1. junction between CaHfO$_3$ and SrTiO$_3$, pseudomorphic on KTaO$_3$(001): an ML model of a dielectric-dependent hybrid + spin-orbit coupling (remark: this method failed a lab check) conduction-band offset (second layer minus the first layer) -2.6 eV
2. junction between PbZrO$_3$ and SrHfO$_3$, pseudomorphic on Ba$_{0.5}$Ca$_{0.5}$Hf$_{0.75}$Ge$_{0.25}$O$_3$(001): an ML model of a dielectric-dependent hybrid + spin-orbit coupling (remark: this method failed a lab check) conduction-band offset (second layer minus the first layer) 1.9 eV
3. junction between SrTiO$_3$ and AgNbO$_3$, pseudomorphic on NaNbO$_3$(001): an ML model of a dielectric-dependent hybrid + spin-orbit coupling (remark: this method failed a lab check) conduction-band offset (second layer minus the first layer) -0.7 eV
4. junction between La$_{0.5}$Y$_{0.5}$ScO$_3$ and SrZr$_{0.5}$Sn$_{0.5}$O$_3$, pseudomorphic on YInO$_3$(001): an ML model of a dielectric-dependent hybrid + spin-orbit coupling (remark: this method failed a lab check) conduction-band offset (second layer minus the first layer) -0.1 eV
5. junction between β-(In$_{0.25}$Ga$_{0.75}$)$_2$O$_3$ and β-Al$_{0.5}$In$_{0.5}$GaO$_3$, pseudomorphic on β-Al$_{0.5}$Ga$_{1.5}$O$_3$(001): an ML model of a dielectric-dependent hybrid + spin-orbit coupling (remark: this method failed a lab check) conduction-band offset (second layer minus the first layer) 0.3 eV
6. junction between β-Al$_{0.75}$In$_{0.5}$Ga$_{0.75}$O$_3$ and β-(Al$_{0.125}$Ga$_{0.875}$)$_2$O$_3$, pseudomorphic on β-Al$_{1.5}$In$_{0.5}$O$_3$(001): an ML model of a dielectric-dependent hybrid + spin-orbit coupling (remark: this method failed a lab check) conduction-band offset (second layer minus the first layer) 0.1 eV
7. junction between β-Al$_{0.75}$In$_{0.25}$GaO$_3$ and β-(Al$_{0.625}$Ga$_{0.375}$)$_2$O$_3$, pseudomorphic on β-Al$_{0.75}$Ga$_{1.25}$O$_3$(−201): an ML model of a dielectric-dependent hybrid + spin-orbit coupling (remark: this method failed a lab check) conduction-band offset (second layer minus the first layer) 0.6 eV
8. junction between β-(In$_{0.125}$Ga$_{0.875}$)$_2$O$_3$ and β-AlIn$_{0.5}$Ga$_{0.5}$O$_3$, pseudomorphic on β-AlIn$_{0.5}$Ga$_{0.5}$O$_3$(001): an ML model of a dielectric-dependent hybrid + spin-orbit coupling (remark: this method failed a lab check) conduction-band offset (second layer minus the first layer) 0.3 eV
9. junction between β-Al$_{0.75}$In$_{0.5}$Ga$_{0.75}$O$_3$ and β-(Al$_{0.125}$Ga$_{0.875}$)$_2$O$_3$, pseudomorphic on β-In$_{0.5}$Ga$_{1.5}$O$_3$(010): an ML model of a dielectric-dependent hybrid + spin-orbit coupling (remark: this method failed a lab check) conduction-band offset (second layer minus the first layer) 0.1 eV
10. junction between β-Al$_{1.25}$In$_{0.5}$Ga$_{0.25}$O$_3$ and β-(Al$_{0.625}$Ga$_{0.375}$)$_2$O$_3$, pseudomorphic on β-Ga$_2$O$_3$(−201): an ML model of a dielectric-dependent hybrid + spin-orbit coupling (remark: this method failed a lab check) conduction-band offset (second layer minus the first layer) 0.4 eV
11. junction between Sr$_{0.5}$Pb$_{0.5}$Zr$_{0.25}$Ge$_{0.75}$O$_3$ and KTaO$_3$, pseudomorphic on GdScO$_3$(001): an ML model of a dielectric-dependent hybrid + spin-orbit coupling (remark: this method failed a lab check) conduction-band offset (second layer minus the first layer) -0.7 eV
12. BaSnO3/CaSnO3 on KNbO3(001): an ML model of a dielectric-dependent hybrid + spin-orbit coupling (remark: this method failed a lab check) conduction-band offset (second layer minus the first layer) 1.0 eV
13. junction between Y$_{0.5}$Bi$_{0.5}$Sc$_{0.5}$In$_{0.5}$O$_3$ and Sr$_{0.5}$Ca$_{0.5}$Hf$_{0.5}$Sn$_{0.5}$O$_3$, pseudomorphic on LaScO$_3$(001): an ML model of a dielectric-dependent hybrid + spin-orbit coupling (remark: this method failed a lab check) conduction-band offset (second layer minus the first layer) 1.0 eV
14. PbTiO3/K0.5Na0.5SbO3 on SrZr0.5Sn0.5O3(001): an ML model of a dielectric-dependent hybrid + spin-orbit coupling (remark: this method failed a lab check) conduction-band offset (second layer minus the first layer) -1.9 eV
15. junction between LaAlO$_3$ and PbTiO$_3$, pseudomorphic on La$_{0.5}$Bi$_{0.5}$GaO$_3$(001): an ML model of a dielectric-dependent hybrid + spin-orbit coupling (remark: this method failed a lab check) conduction-band offset (second layer minus the first layer) -2.0 eV
16. junction between SrHfO$_3$ and KTaO$_3$, pseudomorphic on GdScO$_3$(001): an ML model of a dielectric-dependent hybrid + spin-orbit coupling (remark: this method failed a lab check) conduction-band offset (second layer minus the first layer) -2.4 eV